Estimates from a network trained on simulations for materials that may not exist:

TaNiRh (P6̄2m)
functional: ML-r²SCAN
electronic DOS at the Fermi energy: 0.358 per eV per atom

MgMnZn₆Pd₃₂ (P4/mmm)
functional: ML-r²SCAN
electronic DOS at the Fermi energy: 1.00 per eV per atom

Zr₅Cd₃Co₆Si₂As₇ (C2/m)
functional: ML-r²SCAN
electronic DOS at the Fermi energy: 0.351 per eV per atom

Ba₄Ni₃Sn₈ (Pmm2)
functional: ML-r²SCAN
electronic DOS at the Fermi energy: 0.527 per eV per atom

Al₄NiGeO (Cmcm)
functional: ML-r²SCAN
electronic DOS at the Fermi energy: 0.184 per eV per atom

Sr4NiAg2 (C2/m)
functional: ML-r²SCAN
electronic DOS at the Fermi energy: 0.538 per eV per atom

LaY₃Sc₂Pt₃₀ (Ima2)
functional: ML-r²SCAN
electronic DOS at the Fermi energy: 0.77 per eV per atom

Ca₃Cu₄Sn₄ (C2/m)
functional: ML-r²SCAN
electronic DOS at the Fermi energy: 0.429 per eV per atom

Pt₂GaAl₄ (R3̄m)
functional: ML-r²SCAN
electronic DOS at the Fermi energy: 0.339 per eV per atom

Y4SiPS2 (P2/m)
functional: ML-r2SCAN+rVV10
electronic DOS at the Fermi energy: 0.210 per eV per atom

Sc₅YPt₄ (P4/mmm)
functional: ML-r²SCAN
electronic DOS at the Fermi energy: 0.673 per eV per atom

PdAu₄Zn₃ (I4/mmm)
functional: ML-r²SCAN
electronic DOS at the Fermi energy: 0.267 per eV per atom

Ba₆Au₅Sc (Cmmm)
functional: ML-r²SCAN
electronic DOS at the Fermi energy: 0.85 per eV per atom

Mn2RuGe (P3212)
functional: ML-r²SCAN
electronic DOS at the Fermi energy: 0.526 per eV per atom

Co₂ZrSn (P6₃/mmc)
functional: ML-r²SCAN
electronic DOS at the Fermi energy: 0.455 per eV per atom

YCoP₂Ir₂Pd (P4/nmm)
functional: ML-r²SCAN
electronic DOS at the Fermi energy: 0.414 per eV per atom